Rough figures, taken from calculations and perturbed at random

monoclinic HfO2, N at an O site beside N at an O site by approximate HSE06 -> ε(+3/+2) above the valence band maximum 1.93 eV
α-Al2O3 in R-3c, Al monovacancy directly beside the Ca_Al substitutional defect by approximate HSE06 (remark: Ca_Al–v_Al(+1) can rearrange into a lower defect; a lower state of Ca_Al–v_Al(+1) may be missing; Ca_Al–v_Al(0) can rearrange into a lower defect; Ca_Al–v_Al can rearrange into a lower defect) -> ε(+1/0) above the valence band maximum 1.06 eV